Output of a DFT surrogate for materials that may not exist (not simulated directly).

crystal; space group; case; theory; remark; result
Cr4FeMgO8; Cm; -; ML-r2SCAN+U; -; largest frequency gap in the phonon band structure 1 cm^-1
CrNbTi5Sb; Pmm2; -; ML-r2SCAN; -; saturation magnetization 0.011 T
Cu4TbAs12; Im-3; -; ML-r2SCAN; -; elastic constant C12 54 GPa
Al6CaMn2; C2/m; -; ML-r2SCAN; -; interband contribution to ε2 at 0.5 eV 67
BeCa2Ge2O7; P-42_1m; for T = 300 K; ML-r2SCAN; -; percent 4-phonon contribution to τ⁻¹ of heat-carrying phonons 21.4
EuIn2AuSr; I4mm; -; ML-r2SCAN; -; bulk-to-shear modulus ratio 2.38
HfK2BrCl5; I4mm; -; ML-r2SCAN+rVV10 shifted to the HSE06 gap; -; ordinary refractive index at 589 nm 1.81
W7Cu2; I4/mmm; -; ML-r2SCAN; -; Q_LSP (−ε′/ε″) at 633 nm 0.03
Ni2MgAsO6; P1; -; ML-r2SCAN+U and HSE06; -; total IR intensity 6485 km/mol
NiNb2Te6; C2/m; -; ML-r2SCAN+rVV10; probably metallic, and in good metals electrons carry most of the heat; minimum lattice thermal conductivity κ_min 0.361 W/(m K)
TiAlBr6; P-31c; -; ML-r2SCAN+U+rVV10; -; predicted direct band gap 1.51 eV
LiSe; I4/mcm; for T = 300 K; ML-r2SCAN+rVV10; -; phonon thermal diffusivity 1.09 mm²/s